Fe(110) on top of ZrO2(−111) (baddeleyite type); ML-r2SCAN+rVV10 with HSE06 band edges; electron Schottky barrier 1.45 eV
NbVSc (Pnma); ML-DFT (r2SCAN); formation enthalpy 0.10 eV atom⁻¹